Q: What does ML-r2SCAN+rVV10 give for Sn₂WO₇ in P2₁?
A: The predicted band-gap energy is 2.26 eV.

Q: What does ML-r²SCAN give for Ba2Y6Al5Si2 in C2?
A: The predicted band-gap energy is 0.00 eV.

Task: estimate the ML-r2SCAN+rVV10 result for Mg31WC48 in Cm.
Answer: predicted band-gap energy 0.79 eV

Q: What does ML-r²SCAN give for Mg₂FeCo₂NiW₂ in Cm?
A: The predicted band-gap energy is 0.00 eV.

Task: estimate the ML-r2SCAN+U+rVV10 result for Cr₃SeBr₄Cl₃ in P3.
Answer: predicted band-gap energy 1.65 eV

Q: What does ML-LDA give for LaHoGe₂O₇ in C2/c (remark: 4f levels left out)?
A: The predicted band-gap energy is 3.80 eV.

Q: What does ML-r2SCAN+rVV10 give for CuTaS₃ in C2/m?
A: The predicted band-gap energy is 0.39 eV.

Task: estimate the ML-r2SCAN+rVV10 result for C₆H₁₄CuN₄O₁₂ in P1̄.
Answer: predicted band-gap energy 1.74 eV

Q: What does ML-r²SCAN give for LuCr₃₀C₃₁ in R3̄?
A: The predicted band-gap energy is 0.00 eV.

Q: What does ML-r2SCAN+rVV10 give for Ca₂YInSe₅ in R3m?
A: The predicted band-gap energy is 0.86 eV.

Q: What does ML-r2SCAN+rVV10 give for Sc₄ZrN₄ in I4/m?
A: The predicted band-gap energy is 0.00 eV.

Task: estimate the ML-r²SCAN result for MoLiOsO₅ in C2/c.
Answer: predicted band-gap energy 0.00 eV